Approximate values: calculated results with some random noise added.

Estimated binding energy (positive if they attract) (Fermi level at the valence band's top) for the vacancy-aluminum pair (V_Zn–Al_Zn) in cubic ZnS (remark: the host may rearrange around Al_Zn–v_Zn(+1); the host may rearrange around v_Zn(+1)) (approximate HSE06): 0.15 eV.
Within the approximate HSE06 approximation, the binding energy (positive if they attract) (Fermi level at the conduction band's bottom) for Cl on O's site next to Ge on Zr's site in monoclinic ZrO2 (P21/c) takes the value 0.60 eV.
Approximate HSE06 predicts the binding energy (positive if they attract) (Fermi level at the conduction band's bottom) for the gallium-manganese pair (Gaᵢ–Mn_Ga) in hexagonal GaN (remark: Mn_Ga–Ga_i(+1) has rearranged away from the named sites) to be 2.19 eV.
What does approximate HSE06 give for the binding energy (positive if they attract) (Fermi level at the conduction band's bottom) of the lithium-magnesium pair (Liᵢ–Mg_Si) in α-quartz SiO₂ (P3₂21) (remark: the host may rearrange around Li_i(-1))? 0.18 eV.
Turning to C on Si's site next to Ge on Si's site in diamond cubic Si (Fd-3m), the approximate HSE06 binding energy (positive if they attract) (Fermi level at the conduction band's bottom) amounts to -0.3 eV.
Next is Ca on Al's site next to Ga on Al's site in alpha-Al2O3 (R-3c), where approximate PBE0 puts the binding energy (positive if they attract) (Ca_Al(+1) + Ga_Al(0) → Ca_Al–Ga_Al(+1)) at -0.2 eV.
What does approximate HSE06 give for the binding energy (positive if they attract) (Fermi level at the conduction band's bottom) of Be on In's site next to Cd on In's site in zinc-blende InP (F-43m)? about -0.35 eV.
What does approximate r²SCAN give for the binding energy (positive if they attract) (Mg_Hf(0) + v_O(+2) → Mg_Hf–v_O(+2)) of the vacancy-magnesium pair (V_O–Mg_Hf) in monoclinic HfO₂ (remark: the host may rearrange around Mg_Hf–v_O(+2))? about 0.68 eV.
Approximate r²SCAN predicts the binding energy (positive if they attract) (B_Ga(+1) + Li_Ga(+1) → B_Ga–Li_Ga(+2)) for B on Ga's site next to Li on Ga's site in wurtzite GaN (P63mc) (remark: the host may rearrange around B_Ga–Li_Ga(+2)) to be about -0.04 eV.
Using approximate HSE06, we find that the binding energy (positive if they attract) (Ga_Hf(0) + Y_Hf(-1) → Ga_Hf–Y_Hf(-1)) for Ga on Hf's site next to Y on Hf's site in HfZrO4 (Pc, an ordered alloy) is about 0.24 eV.
We consider the nitrogen-gallium pair (N_O–Ga_Hf) in ordered Hf₀.₅Zr₀.₅O₂ (Pc, an ordered alloy) (remark: Ga_Hf–N_O(+4) has rearranged away from the named sites; the host may rearrange around N_O(+5); N_O(+5) may not be converged), for which the approximate HSE06 binding energy (positive if they attract) (Ga_Hf(-1) + N_O(+5) → Ga_Hf–N_O(+4)) is about 2.8 eV.
Based on approximate r²SCAN, the binding energy (positive if they attract) (Ca_Ga(0) + Fe_Ga(0) → Ca_Ga–Fe_Ga(0)) for the iron-calcium pair (Fe_Ga–Ca_Ga) in β-Ga₂O₃ is estimated at about 1.7 eV.
In the case of F on O's site next to a vacancy of Ti in tetragonal SrTiO3 (I4/mcm) (remark: sensitive to the host's soft mode; the perfect host can distort, which the reference lacks; F_O–v_Ti can rearrange into a lower defect; v_Ti can rearrange into a lower defect), the binding energy (positive if they attract) (F_O(+1) + v_Ti(-4) → F_O–v_Ti(-3)) from approximate HSE06 is about 0.46 eV.
